ML estimates for known or invented materials:

Formula & Space group & Method & C13 [GPa] \\
\hline
monoclinic Hf₂Mn₂Zn₃ & C2/m & ML-r²SCAN & 63 \\